Estimates for ideal, clean interfaces

| Compound | Functional | Remark | Work of separation [J/m^2] |
|---|---|---|---|
| cubic ThTe (110) on a cubic HoHg (110) substrate | estimated r2SCAN+rVV10 | - | 2 |
| cubic ScS (100) on a cubic LaSn3 (110) substrate | estimated r2SCAN+rVV10 | - | 0.8 |
| tetragonal BaAu2O4 (112) on a tetragonal BaHBr (001) substrate | estimated r2SCAN+rVV10 | - | 1 |
| rhombohedral CaSnO3 (01-12) on a cubic VFeSb (100) substrate | estimated r2SCAN+rVV10 | - | 2 |
| cubic Cu (111) on a cubic Cu3Au (100) substrate | estimated r2SCAN+rVV10 | - | 3.5 |
| orthorhombic Ag3Sn (100) on a cubic MgRh2O4 (111) substrate | estimated r2SCAN+rVV10 | this method failed a lab check: work of separation | 1.9 |
| cubic ZnAl2S4 (100) on a cubic RbBr (100) substrate | estimated r2SCAN+rVV10 | - | 0.3 |
| hexagonal Cr2AlC (10-10) on a rhombohedral BaTiO3 (11-20) substrate | estimated r2SCAN+rVV10 | this method failed a lab check: work of separation | 1.1 |
| cubic AlP (100) on a cubic Ba2MgWO6 (100) substrate | estimated r2SCAN+rVV10 | - | 1.9 |
| cubic SiC2N4 (100) on a tetragonal MnF2 (110) substrate | estimated r2SCAN+rVV10 | - | 1.2 |
| Pm-3m TaIr3(100) on Fm-3m MgS(100) | estimated r2SCAN+rVV10 | this method failed a lab check: work of separation | 1.7 |
| P4/mmm K2PdCl4(100) on R-3m KLaTe2(0001) | estimated r2SCAN+rVV10 | - | 0.6 |
| cubic CaTe (100) on a trigonal MgCl2 (0001) substrate | estimated r2SCAN+rVV10 | - | 0.2 |
| Os (0001)/matlockite-type BiOCl (001) stack | estimated r2SCAN+rVV10 | this method failed a lab check: a work of adhesion's change between two substrates | 0.5 |
| rhombohedral Bi4Se3 (0001) on a tetragonal CuPN2 (100) substrate | estimated r2SCAN+rVV10 | this method failed a lab check: work of separation | 1.1 |
| orthorhombic Cr3C2 (100) on a cubic GaAs (110) substrate | estimated r2SCAN+rVV10 | this method failed a lab check: work of separation | 2.6 |
| trigonal Ta2N (0001) on an orthorhombic Sr2Ge (100) substrate | estimated r2SCAN+rVV10 | this method failed a lab check: work of separation | 1.6 |
| P4/mmm MnAl(001) on R-3 BaSnF6(11-20) | estimated r2SCAN+rVV10 | this method failed a lab check: work of separation | 1.4 |
| Na (110)/rock salt-type TaC (001) stack | estimated r2SCAN+rVV10 | this method has passed no lab check, and failed one on pairs that react | 0.9 |
| Ag(111) on CaWO4(001) (scheelite structure) | estimated r2SCAN+rVV10 | this method failed a lab check: a work of adhesion's change between two substrates | 0.5 |
| P-31c Ti3O(10-10) on Fm-3m HfB12(111) | estimated r2SCAN+rVV10 | - | 5.5 |
| cubic Nb (110) on a tetragonal Nb5Se4 (100) substrate | estimated r2SCAN+rVV10 | - | 1.9 |
| trigonal TiTe2 (0001) on a hexagonal K3Sb (0001) substrate | estimated r2SCAN+rVV10 | this method failed a lab check: work of separation | 0.5 |
| hexagonal WC (11-20) on a cubic YPt3 (100) substrate | estimated r2SCAN+rVV10 | - | 4.5 |
| cubic V3Si (100) on a cubic LaS (100) substrate | estimated r2SCAN+rVV10 | - | 1.9 |
| tetragonal Mo2N (001) on a tetragonal V3B2 (201) substrate | estimated r2SCAN+rVV10 | - | 4.3 |
| tetragonal Hf3Si2 (100) on a cubic Fe (110) substrate | estimated r2SCAN+rVV10 | - | 3.9 |
| orthorhombic AlGaN2 (010) [wurtzite (10-10)] on a trigonal CaSb2O6 (11-20) substrate | estimated r2SCAN+rVV10 | - | 2.6 |
| cubic YH2 (111) on a cubic Ni (110) substrate | estimated r2SCAN+rVV10 | - | 2.8 |
| rhombohedral Ba3W2O9 (01-12) on an orthorhombic Ca2Si (001) substrate | estimated r2SCAN+rVV10 | - | 0.9 |
| tetragonal SrNb4O6 (001) on a cubic Au (100) substrate | estimated r2SCAN+rVV10 | - | 1.8 |
| C2/m Ni3Sn4(100) on Fm-3m Ca(100) | estimated r2SCAN+rVV10 | - | 2.3 |